Estimated by a model fitted to DFT

Compound  Space group  Case  Theory  Remark  (2-/1-) double acceptor level below the conduction band [eV]
monoclinic HfO$_{2}$  P2$_{1}$/c  F on the O site complexed with interstitial Na (F$_{O}$–Na$_{i}$)  surrogate HSE06  shallow levels aren't counted  0.06